Machine-learning estimates, not calculations

Formula & Symmetry & Case & Method & Migration barrier [eV] \\
\hline
3C-SiC & F4̄3m & vacancy-mediated iodine diffusion on the silicon sublattice, q = -1 & ML-estimated HSE06 & 4.8 \\
zinc blende ZnSe & F4̄3m & migration of the rhenium interstitial, q = +1 & ML-predicted r2SCAN & 1.11 \\
bulk 2H-WSe₂ & P6₃/mmc & migration of the hydrogen interstitial, q = -1 & surrogate r2SCAN & 0.97 \\
monoclinic ZrO₂ & P2₁/c & migration of the nitrogen interstitial, q = +1 & surrogate r2SCAN & 2.2 \\
ordered zinc blende InGaAs₂ & P4̄m2 & migration of the manganese interstitial, q = +3 & estimated r2SCAN & 0.84 \\
AlAs & F-43m & Ta migration by the interstitial mechanism, zinc-blende, charge +2 & ML-r2SCAN & 1.97 \\
HfZrO4 & Pc & Cu migration by the interstitial mechanism, ordered ferroelectric, charge +1 & surrogate r2SCAN & 1.17 \\
Si2N2O & Cmc21 & Pt migration by the interstitial mechanism, orthorhombic, charge +2 & ML-predicted HSE06 & 0.99 \\
anatase TiO₂ & I4₁/amd & vacancy-mediated yttrium diffusion on the titanium sublattice, q = -5 & ML-predicted r2SCAN & 2.23 \\
GeO2 & P42/mnm & N migration by the interstitial mechanism, rutile, charge -3 & surrogate r2SCAN & 1.67 \\
rhombohedral YOF & R3̄m & migration of the nitrogen interstitial, q = +3 & estimated HSE06 & 1.24 \\
zinc blende GaP & F4̄3m & migration of the hafnium interstitial, q = +2 & surrogate HSE06 & 1.65 \\
zircon-type ZrSiO₄ & I4₁/amd & vacancy-mediated selenium diffusion on the oxygen sublattice, q = +2 & estimated r2SCAN & 2.78 \\
zinc blende InP & F4̄3m & migration of the chromium interstitial, q = 0 & ML-predicted r2SCAN & 0.79 \\
hexagonal La₂O₃ & P3̄m1 & migration of the zirconium interstitial, q = 0 & ML-estimated r2SCAN & 1.13 \\
diamond-cubic C & Fd3̄m & migration of the hafnium interstitial, q = +2 & ML-r2SCAN & 2.69 \\
ZnO & P63mc & Mo migration by the interstitial mechanism, wurtzite, charge +2 & ML-HSE06 & 0.98 \\
θ-Al₂O₃ & C2/m & migration of the nitrogen interstitial, q = +3 & surrogate r2SCAN & 1.27 \\
α-quartz SiO₂ & P3₂21 & migration of the gallium interstitial, q = +1 & ML-r2SCAN & 0.41 \\
rhombohedral LiTaO₃ & R3c & vacancy-mediated nitrogen diffusion on the oxygen sublattice, q = -1 & ML-predicted r2SCAN & 3.35 \\
diamond-cubic Si & Fd3̄m & vacancy-mediated cadmium diffusion on the silicon sublattice, q = 0 & ML-r2SCAN & 1.98 \\
wurtzite BeO & P6₃mc & migration of the carbon interstitial, q = 0 & ML-HSE06 & 2.02 \\
fluorite-type CaF₂ & Fm3̄m & migration of the germanium interstitial, q = +4 & estimated r2SCAN & 2.65 \\